Predictions of a model fitted to DFT.

crystal & space group & system & functional & remark & result \\
\hline
PaTaIn$_{2}$O$_{8}$ & P2/c, monoclinic & - & ML-HSE & - & ε$_{∞}$ 4.37 \\
Sc2RhO3(BO3) & Pm & - & ML-r2SCAN+U & - & shear elastic modulus 75 GPa \\
Cu$_{6}$C$_{3}$Cl$_{2}$ & Pbca, orthorhombic & - & ML-HSE & - & E$_{f}$ -0.06 eV/atom \\
Ca$_{10}$Al$_{4}$Si$_{2}$Ni$_{21}$Rh$_{7}$C$_{7}$ & P1, triclinic & - & ML-r²SCAN & - & E$_{f}$ -0.39 eV/atom \\
La$_{6}$Al$_{2}$SnS$_{14}$ & P3, trigonal & - & ML-HSE & - & estimated band gap 2.87 eV \\
RbYGeMoS$_{6}$ & P2$_{1}$/m, monoclinic & - & ML-r2SCAN+rVV10 & - & E$_{f}$ -1.21 eV/atom \\
N solute in Al at 900 K & - & - & ML-r²SCAN & - & ΔG$_{seg}$ at grain boundaries -0.31 eV \\
Fm$\bar{3}$m CaF$_{2}$(110) covered by F$\bar{4}$3m CdS(110) & - & - & ML-r2SCAN+rVV10 & this method failed a lab check & work of separation (WoS) 0.53 J/m2 \\
Ta$_{20}$Mg$_{15.1}$O$_{65}$ glass & - & - & ML-r2SCAN+rVV10 & a learned potential made the glass & ρ 6.65 g/cc \\
LaGa$_{2}$BiSe$_{4}$(0001) surface & R$\bar{3}$m, rhombohedral & - & ML-r²SCAN & - & ionization potential (IP) 5.49 eV \\
Ge(110)–V$_{3}$Pd interface & - & - & ML-r2SCAN with HSE06 band edges & this method failed a lab check & electron Schottky barrier 0.56 eV \\
HfTi$_{2}$C$_{3}$ & Immm, orthorhombic & - & ML-r²SCAN & - & shear elastic modulus 188 GPa \\
In3Ga5Fe2Se15 & C2/m & - & ML-r2SCAN+rVV10 & - & conduction-band effective mass 5.0 m_0 \\
GeTi3O8 & P2 & - & ML-r²SCAN & - & r2SCAN electronic dielectric constant 5.99 \\
O-terminated diamond(111)–HfSi$_{2}$ interface & - & - & ML-r²SCAN & - & interfacial energy -5.64 J/m2 \\
GaSb/In$_{0.8125}$Al$_{0.1875}$As heterojunction, pseudomorphic on GaAs(110) & - & - & ML-HSE06 with spin–orbit coupling & this method failed a lab check & barrier height for holes going from GaSb to In$_{0.8125}$Al$_{0.1875}$As 0.92 eV \\
Th$_{7}$Cd$_{2}$As$_{5}$(110) surface & Cmmm, orthorhombic & - & ML-RPBE & - & hydrogen adsorption energy calculated with the RPBE functional -0.59 eV \\
MgZr4N5 & Immm & - & ML-r2SCAN, quasi-harmonic to first order & - & r2SCAN-calculated average linear thermal expansivity at T = 300 K 7.2 ×10⁻⁶ K⁻¹ \\
Co2O3 & Fddd & N on O's site, in the growth that favours it most & ML-r2SCAN with HSE06 band edges & further charges may be stable & defect formation energy at mid-gap 3.01 eV \\
ScPt$_{4}$Ru(01$\bar{1}$5) surface & R3m, rhombohedral & - & ML-BEEF-vdW, on RPBE's structures & - & E$_{ads}$ of OH (BEEF-vdW) -0.80 eV \\
C2/m Al2O3(100) on Cmc21 HfGeTe4(010) & - & - & ML-r2SCAN+rVV10 with HSE06 band edges & - & barrier height for holes going from Al$_{2}$O$_{3}$ to HfGeTe$_{4}$ -3.07 eV \\
NpTaRuO₇ & #47 & calculated at 300 K & ML-r²SCAN & - & phonon thermal conductivity of the isotopically pure crystal 10.7 W m-1 K-1 \\
Tl$_{2}$CdCl$_{4}$ & Pbam, orthorhombic & - & ML-r2SCAN+rVV10 & - & hole effective mass 1.18 m_0 \\
Tl$_{2}$Ti$_{4}$O$_{9}$ & C2/m, monoclinic & - & ML-HSE & - & estimated band gap 3.70 eV \\